Machine-learning estimates, not calculations

Ti(0001) on LaGaO3(100) (orthorhombic perovskite structure) by surrogate r2SCAN+rVV10 (remark: this method failed a lab check: a work of adhesion's change between two substrates) → interfacial work of separation 3.72 J/m^2
Pnma Sr2Sn(100) on R-3c GaBO3(10-14) by surrogate r2SCAN+rVV10 → interfacial work of separation 1.04 J/m^2
Pm-3m TbHg(100) on Im-3m Nb(110) by surrogate r2SCAN+rVV10 → interfacial work of separation 3.04 J/m^2
TaAs (103) (I4$_{1}$md) deposited on VB (111) (Cmcm) by surrogate r2SCAN+rVV10 → interfacial work of separation 2.79 J/m^2
Cu(111) on BaO(110) (rock salt structure) by surrogate r2SCAN+rVV10 (remark: this method failed a lab check: a work of adhesion's change between two substrates) → interfacial work of separation 1.07 J/m^2
P213 CoSi(100) on Fm-3m ScSe(100) by surrogate r2SCAN+rVV10 → interfacial work of separation 1.93 J/m^2
Pd (001) deposited on C (111) (diamond type) by surrogate r2SCAN+rVV10 (remark: this method failed its lab check) → interfacial work of separation 2.19 J/m^2
Ce (001) deposited on TiSi$_{2}$ (001) (C49 type) by surrogate r2SCAN+rVV10 (remark: this method has passed no lab check, and failed one on pairs that react) → interfacial work of separation 2.68 J/m^2
LaPt$_{2}$ (110) (Fd$\bar{3}$m) deposited on TaO$_{2}$ (100) (P4$_{2}$/mnm) by surrogate r2SCAN+rVV10 → interfacial work of separation 1.81 J/m^2
NiSi (111) (Pnma) deposited on Ti$_{5}$Te$_{4}$ (100) (I4/m) by surrogate r2SCAN+rVV10 → interfacial work of separation 1.3 J/m^2
Sm (0001) (P6$_{3}$/mmc) deposited on Cr$_{3}$C (011) (Pnma) by surrogate r2SCAN+rVV10 → interfacial work of separation 3.62 J/m^2
Zr$_{3}$GeO$_{8}$ (001) (I$\bar{4}$2m) deposited on K$_{2}$PdCl$_{4}$ (001) (P4/mmm) by surrogate r2SCAN+rVV10 → interfacial work of separation 0.25 J/m^2
P63/mmc Zr(0001) on R-3m Bi2Te2Se(0001) by surrogate r2SCAN+rVV10 (remark: this method failed a lab check: work of separation) → interfacial work of separation 1.67 J/m^2
SrHg (100) (Pm$\bar{3}$m) deposited on Nb (100) (Im$\bar{3}$m) by surrogate r2SCAN+rVV10 → interfacial work of separation 2.27 J/m^2
Zr$_{3}$Te (110) (I$\bar{4}$) deposited on ZrTe (10$\bar{1}$0) (P$\bar{6}$m2) by surrogate r2SCAN+rVV10 → interfacial work of separation 2.19 J/m^2
PtF$_{4}$ (010) (Fdd2) deposited on BeAl$_{2}$O$_{4}$ (100) (Pnma) by surrogate r2SCAN+rVV10 → interfacial work of separation 1.73 J/m^2
Ba$_{2}$BiSbO$_{6}$ (10$\bar{1}$4) (R$\bar{3}$) deposited on KI (110) (Fm$\bar{3}$m) by surrogate r2SCAN+rVV10 → interfacial work of separation 0.36 J/m^2
PrH$_{2}$ (110) (Fm$\bar{3}$m) deposited on SrTiO$_{3}$ (110) (Pm$\bar{3}$m) by surrogate r2SCAN+rVV10 (remark: this method failed a lab check: work of separation) → interfacial work of separation 2.01 J/m^2
Ti$_{3}$InN (100) (Pm$\bar{3}$m) deposited on Nb (100) (Im$\bar{3}$m) by surrogate r2SCAN+rVV10 → interfacial work of separation 3.93 J/m^2
Pnma Ru4Si3(001) on P-3m1 Ti2O(0001) by surrogate r2SCAN+rVV10 → interfacial work of separation 5.22 J/m^2
Ni$_{3}$Se$_{2}$ (01$\bar{1}$2) (R32) deposited on CaCd$_{2}$Sb$_{2}$ (0001) (P$\bar{3}$m1) by surrogate r2SCAN+rVV10 (remark: this method failed a lab check: work of separation) → interfacial work of separation 0.41 J/m^2
ZrSe$_{2}$ (0001) (P$\bar{3}$m1) deposited on MgF$_{2}$ (110) (P4$_{2}$/mnm) by surrogate r2SCAN+rVV10 → interfacial work of separation 0.22 J/m^2
P6/mmm YB2(10-11) on Pa-3 PdSb2(100) by surrogate r2SCAN+rVV10 → interfacial work of separation 1.76 J/m^2
GeAsSe (001) (Pnna) deposited on MgTi$_{2}$O$_{5}$ (110) (Cmcm) by surrogate r2SCAN+rVV10 → interfacial work of separation 0.33 J/m^2